Sr2AlN2Br (R-3m) was studied in ML-r²SCAN, where its vibrational Helmholtz energy A_vib at 1000 K equals -308 meV per atom.
Within ML-r2SCAN+rVV10, AgZn2BTe4 (I-42m) is found to have a vibrational Helmholtz energy A_vib at 1000 K of -441 meV per atom.